Surrogate-model predictions

* Pnma K2SO4(001) on Fm-3m PbS(111): ML-r2SCAN+rVV10 interface separation energy 0.44 J/m^2
* cubic cadmium telluride (111)A grown on cubic indium antimonide (111)A: ML-r2SCAN+rVV10 interface separation energy 0.67 J/m^2
* monoclinic yttrium sulfide (10-1) grown on orthorhombic barium zinc oxysulfide (010): ML-r2SCAN+rVV10 interface separation energy 0.87 J/m^2
* tetragonal titanium diantimonide (101) grown on monoclinic Pd7Se2(001): ML-r2SCAN+rVV10 interface separation energy 2.47 J/m^2
* rhombohedral nickel carbide (10-14) grown on cubic iron monosilicide (100): ML-r2SCAN+rVV10 (remark: this method failed a lab check: work of separation) interface separation energy 4.19 J/m^2
* Mg(0001) on GeO2(101) (rutile structure): ML-r2SCAN+rVV10 (remark: this method failed a lab check: a work of adhesion's change between two substrates) work of interfacial separation per unit area 3.19 J/m^2
* lead(001)/scandium disilicate (110): ML-r2SCAN+rVV10 (remark: this method failed a lab check: a work of adhesion's change between two substrates) work of interfacial separation per unit area 0.34 J/m^2
* P63mc AlN(0001)A on P-3m1 ZrS2(0001): ML-r2SCAN+rVV10 interface separation energy 1.42 J/m^2
* NaCl-type protactinium nitride (100) grown on tetragonal FeNi(001): ML-r2SCAN+rVV10 interface separation energy 4.05 J/m^2
* monoclinic Ni3Sn4(001) grown on cubic lanthanum tristannide (111): ML-r2SCAN+rVV10 interface separation energy 1.55 J/m^2
* L12-ordered CuAu3(111) grown on hexagonal niobium nitride (10-10): ML-r2SCAN+rVV10 interface separation energy 1.42 J/m^2
* P4/mbm Hf3Si2(110) on Ibam Ba2ZnAs2(110): ML-r2SCAN+rVV10 (remark: this method failed a lab check: work of separation) interface separation energy 1.37 J/m^2
* I4/mcm Zr2Si(101) on P-3m1 SrMg2As2(10-11): ML-r2SCAN+rVV10 (remark: this method failed a lab check: work of separation) interface separation energy 1.54 J/m^2
* orthorhombic copper diselenide (010) grown on cubic Nb3Pt(110): ML-r2SCAN+rVV10 interface separation energy 3.88 J/m^2
* orthorhombic copper germanide (001) grown on cubic gallium phosphide (100): ML-r2SCAN+rVV10 (remark: this method failed a lab check: work of separation) interface separation energy 1.56 J/m^2
* gold(001)/diniobium carbide (01−11): ML-r2SCAN+rVV10 (remark: this method has passed no lab check, and failed one on pairs that react) work of interfacial separation per unit area 3.32 J/m^2
* AlB2-type ThNi2(10-10) grown on cubic tantalum carbide (100): ML-r2SCAN+rVV10 interface separation energy 3.05 J/m^2
* I4/mmm NbPd3(112) on R-3m RbNdS2(10-14): ML-r2SCAN+rVV10 (remark: this method failed a lab check: work of separation) interface separation energy 1.16 J/m^2
* I4/mcm Ta5Ge3(110) on Fm-3m Ag(110): ML-r2SCAN+rVV10 interface separation energy 2.54 J/m^2
* CrB-type tantalum monoboride (010) grown on hexagonal Ti2InN(0001): ML-r2SCAN+rVV10 interface separation energy 5.67 J/m^2
* ζ-Fe2N-type ditungsten carbide (111) grown on tetragonal molybdenum disilicide (001): ML-r2SCAN+rVV10 interface separation energy 4.22 J/m^2
* cubic lanthanum monotelluride (100) grown on cubic gallium nitride (111)A: ML-r2SCAN+rVV10 (remark: this method failed a lab check: work of separation) interface separation energy 2.29 J/m^2
* tetragonal barium calcium tungstate (001) grown on cubic magnesium selenide (100): ML-r2SCAN+rVV10 interface separation energy 0.83 J/m^2
* Fd-3m Ge(100) on Fm-3m SnF3(100): ML-r2SCAN+rVV10 interface separation energy 0.54 J/m^2